According to ML-r2SCAN meta-GGA, Li$_{4}$Te$_{3}$Br in #31 has an E$_{coh}$ of 2.83 eV atom⁻¹.

At the ML-r2SCAN meta-GGA level, YCaRh in #7 shows an E$_{coh}$ of 4.40 eV atom⁻¹.

At the ML-r2SCAN meta-GGA level, Yb$_{2}$Rh$_{3}$Zn$_{5}$ in #115 shows an E$_{coh}$ of 3.28 eV atom⁻¹.

According to ML-r2SCAN+rVV10, RbNa2TaSe4 in I-42m has an E$_{coh}$ of 3.95 eV atom⁻¹.

At the ML-r2SCAN meta-GGA level, VPd14Ga in P4/mmm shows an E$_{coh}$ of 4.25 eV atom⁻¹.

According to ML-r2SCAN meta-GGA, Sc3PtGa3Sn2 in P-62m has an E$_{coh}$ of 4.33 eV atom⁻¹.

According to ML-r2SCAN+rVV10, Ag$_{2}$H$_{21}$C$_{23}$N$_{5}$O$_{13}$ in #1 has an E$_{coh}$ of 4.84 eV atom⁻¹.

According to ML-r2SCAN meta-GGA, La$_{9}$In$_{4}$C in #87 has an E$_{coh}$ of 4.24 eV atom⁻¹.

According to ML-r2SCAN meta-GGA, YPd4P2 in Pnma has an E$_{coh}$ of 4.79 eV atom⁻¹.

According to ML-r2SCAN meta-GGA, TaAl2Zn2AgRh2 in P4/nmm has an E$_{coh}$ of 4.49 eV atom⁻¹.

At the ML-r2SCAN meta-GGA level, AuRh5Ir2 in I4/mmm shows an E$_{coh}$ of 5.57 eV atom⁻¹.

According to ML-r2SCAN meta-GGA, Ba2PbSiO5 in P21 has an E$_{coh}$ of 5.61 eV atom⁻¹.

According to ML-r2SCAN meta-GGA, ScFeZn$_{2}$ in #225 has an E$_{coh}$ of 3.02 eV atom⁻¹.

At the ML-r2SCAN meta-GGA level, FeZrN$_{2}$ in #166 shows an E$_{coh}$ of 5.99 eV atom⁻¹.

At the ML-r2SCAN+rVV10 level, C$_{13}$H$_{8}$Cl$_{4}$N$_{2}$ in #2 shows an E$_{coh}$ of 5.03 eV atom⁻¹.

According to ML-r2SCAN meta-GGA, Zn4OS3 in I-42m has an E$_{coh}$ of 3.26 eV atom⁻¹.

At the ML-r2SCAN meta-GGA level, La4Cu3Zn in P4/mbm shows an E$_{coh}$ of 3.77 eV atom⁻¹.

At the ML-r2SCAN meta-GGA level, CaAuZn3 in I4mm shows an E$_{coh}$ of 2.37 eV atom⁻¹.

According to ML-r2SCAN meta-GGA, PbTa2O6 in Pnma has an E$_{coh}$ of 6.72 eV atom⁻¹.

According to ML-r2SCAN meta-GGA, Pu$_{3}$TaMn$_{12}$In in #11 has an E$_{coh}$ of 3.52 eV atom⁻¹.

At the ML-r2SCAN meta-GGA level, ordered Ca$_{0.5}$Sr$_{0.5}$Pt$_{2}$ in #216 shows an E$_{coh}$ of 5.39 eV atom⁻¹.

According to ML-r2SCAN meta-GGA, SrNbS$_{4}$ in #119 has an E$_{coh}$ of 4.65 eV atom⁻¹.

According to ML-r2SCAN meta-GGA, Sr$_{2}$WPuO$_{6}$ in #14 has an E$_{coh}$ of 6.19 eV atom⁻¹.

According to ML-r2SCAN meta-GGA, BaIrHf in #198 has an E$_{coh}$ of 5.68 eV atom⁻¹.